Machine-learned estimates follow: all values approximate what the named method would give, and none is a calculation or measurement. Some random noise has been added.

Modelling the amorphous Y0.8Ta0.2O1.7/SiGe3(001) heterointerface hosting the Zn-on-Si substitution (remark: an idealized interface; a learned potential made the glass) with estimated r2SCAN, one finds that the bulk-to-interface segregation energy is 0.2 eV.
If you need the dopant segregation energy (best interface site relative to the semiconductor interior, negative if the interface is preferred) for an interface between Tl and Ge(110) containing Se on a host lattice site (remark: an idealized interface), estimated r2SCAN gives about -2.2 eV.
The estimated r2SCAN functional places the interfacial segregation energy for one In atom in place of a host Si atom where Al (fcc) meets SiGe(001) (remark: an idealized interface) at about -0.5 eV.
We report the estimated r2SCAN interface segregation energy (referenced to the dopant inside the semiconductor, negative if the best interface site attracts it) for one Ag atom in an interstitial position at the junction of Hf5Ga3 (relaxed from COD 1523286) and Si(001) (remark: an idealized interface) as -3.0 eV.
In the case of C at a site normally held by Si sitting between the Cd film and the Si(001) surface (remark: an idealized interface), the solute segregation energy (energy with the dopant at its preferred interface site less that with it in the semiconductor) from estimated r2SCAN is 0.0 eV.
For a system consisting of B substituting for Ge at the interface of Ge(001) with an overlayer of ScGe (CrB type) (remark: an idealized interface), the estimated r2SCAN segregation energy (best interface site versus semiconductor bulk, negative values favour pile-up) is about -0.6 eV.
As for the ScPd3/Si(111) interface with the Al_i defect (remark: an idealized interface), the interfacial dopant segregation energy with estimated r2SCAN comes out at about -3.6 eV.
In this work, the best-site segregation energy (interface minus semiconductor interior) for substitutional Ga at the plane of contact between Re (hcp) and Si(111) (remark: an idealized interface) at the estimated r2SCAN level is -0.9 eV.
The estimated r2SCAN result for the interface segregation energy (lowest-energy interface site minus semiconductor bulk site) of the Na interstitial at the interface between ZrSi (FeB type) and Si(110) (remark: an idealized interface) is about -0.30 eV.
The interfacial segregation energy that estimated r2SCAN assigns to an interface between Ti (hcp) and Ge(110) containing In on the Ge sublattice (remark: an idealized interface) is about -0.7 eV.
With estimated r2SCAN, the dopant segregation energy (positive if the dopant prefers the semiconductor interior to every interface site) for the Bi_Si substitutional defect at an interface site in the Gd/Si(001) stack (remark: an idealized interface) is -2.2 eV.
